Estimated by a model fitted to DFT

film of V3S (100) on CoAl (110) by ML-estimated r2SCAN+rVV10 => work of separation (WoS) 3.46 J/m^2
film of Cu (111) on KAs (010) by ML-estimated r2SCAN+rVV10 (remark: this method failed a lab check: work of separation) => work of separation (WoS) 0.73 J/m^2
film of InSb (100) on BaS (100) by ML-estimated r2SCAN+rVV10 => work of separation (WoS) 0.61 J/m^2
Ce (111) in contact with NiSi (011) by ML-estimated r2SCAN+rVV10 (remark: this method has passed no lab check, and failed one on pairs that react) => interfacial cleavage energy 3.34 J/m^2
film of TbMg (100) on Sr2ZnN2 (001) by ML-estimated r2SCAN+rVV10 (remark: this method failed a lab check: work of separation) => work of separation (WoS) 2.2 J/m^2
film of AuZn (110) on BaZrN2 (001) by ML-estimated r2SCAN+rVV10 (remark: this method failed a lab check: work of separation) => work of separation (WoS) 1.06 J/m^2
film of CuSe2 (010) on Ta6S (001) by ML-estimated r2SCAN+rVV10 => work of separation (WoS) 4.22 J/m^2
film of LaCu2 (10-11) on Ba2ZnN2 (001) by ML-estimated r2SCAN+rVV10 (remark: this method failed a lab check: work of separation) => work of separation (WoS) 1.23 J/m^2
film of LuRh2 (111) on BaAl2O4 (0001) by ML-estimated r2SCAN+rVV10 (remark: this method failed a lab check: work of separation) => work of separation (WoS) 3.63 J/m^2
film of Mo2GaC (0001) on ScPt (111) by ML-estimated r2SCAN+rVV10 => work of separation (WoS) 3.83 J/m^2
film of TaSb2 (20-1) on Hf2Ge (211) by ML-estimated r2SCAN+rVV10 => work of separation (WoS) 2.21 J/m^2
Au(111) on B-ended MgB2(10−14) (aluminium diboride structure) by ML-estimated r2SCAN+rVV10 (remark: this method has passed no lab check, and failed one on pairs that react) => interfacial cleavage energy 2.25 J/m^2